These calculated values have been blurred a little, so none is exact.

We report the approximate r²SCAN (Ansatz, unrelaxed) n-SBH change for the B dopant occupying Si site 4 in plane 2 of an amorphous Ti0.33Si0.67 contact to Si (1 Ti and 4 Si nearest neighbors, sample 1) as about 0.2 eV.
The value we adopt for the approximate hybrid DFT (HSE06) metastable charge-state transition level (+/0) under the CBM of a N–N defect pair (NO–NO) in wurtzite ZnO (P6_3mc) is about -0.21 eV.
In this work, the hole injection barrier for Fm-3m LaSb(100) on P41212 TeO2(101) (remark: this method failed a lab check: a barrier's change between two metals on one substrate) at the approximate r²SCAN+rVV10 with HSE06 band edges level is about 3.39 eV.
The approximate hybrid DFT (HSE06) prediction for the energy change on moving from the main interface site to an interstitial site in the interface of H as an interstitial at the interface of AlN on GaN(0001) (2.85×10¹⁴ per cm²) is 0.0 eV.
Question: For a Mg–H defect pair (Mg_Hf–H_i) in HfZrO4 (Pc, compositionally ordered alloy), what is the metastable charge-state transition level (0/−) under the CBM in approximate hybrid DFT (HSE06)? Answer: about 4.73 eV.
The approximate r²SCAN+rVV10 with HSE06 band edges data give the conduction-band offset (CdCl2 minus HfS2) for monolayer CdCl2 stacked on monolayer HfS2 as about 1.1 eV.
In the approximate DFT (r2SCAN) description of a C–S defect pair (CN–SN) in wurtzite GaN (P6_3mc), the binding energy of the complex for (C_N-S_N)• formed from C_N× + S_N• (energy cost of separating the pair) is 0.10 eV.
The entry for Ru-doped Au at 750 K records the approximate DFT (r2SCAN) minimum segregation energy as 0.15 eV.
Here the charge-state transition level (+/0) referenced to the VBM for Sc on Hf's site next to Y on Hf's site in HfO2 (Pca21) (remark: the host may rearrange around Sc_Hf–Y_Hf(+1); a lower state of Sc_Hf–Y_Hf(+1) may be missing; the host may rearrange around Sc_Hf–Y_Hf(0)) is given by approximate hybrid DFT (HSE06) as about 0.66 eV.
Here the migration barrier in all three dimensions for interstitial Br (Br_i) diffusion in cuprite Cu2O (1- charge state) (remark: The lowest form's or the saddle's largest moves, in the smaller cell and then in HSE06, add up to over 0.8 Å, so HSE06's value is less sure) is given by approximate DFT (r2SCAN) as 1.02 eV.
Result for Pb in place of Ge or Si at the interface of Ge on Si(111) (1.95×10¹⁴ per cm²), approximate hybrid DFT (HSE06) level, impurity energy at the interface relative to the Ge interior: about -0.1 eV.
Approximate DFT (r2SCAN) puts the energy at the Al site in the second atomic layer of Al0.25Ga0.75N relative to the main interface site for Si in place of Al or Ga at the interface of Al0.25Ga0.75N on GaN(0001) (2.85×10¹⁴ per cm²) at 0.00 eV.
Next is a N atom occupying an O lattice site (NO) in monoclinic HfO2 (P2_1/c), where approximate DFT (r2SCAN) puts the charge-state transition level (2+/−) referenced to the VBM at 0.76 eV.
If you need the segregation energy E_seg from the bulk for phosphorus substituted for silicon at site 5 (next to 1 Ti and 2 Si) in atomic layer 1 of wide sample 5 of an amorphous Ti0.50Si0.50 contact on silicon, approximate HSE06 + SOC gives about -1.18 eV.
[approximate DFT (r2SCAN)] The E_seg per defect for the O-decorated (10-12) grain boundary of Ru (interstitial site no. 2) is -2.05 eV.
